formula & space group & functional & result \\
\hline
Ti3GeN & Cmmm & ML-r2SCAN & interband ε_2 at 1.25 eV 27.5 \\
La10Sc15In2Ga3Sb15 & P-42m & ML-r2SCAN & solar absorptivity of the opaque material 55.2 % \\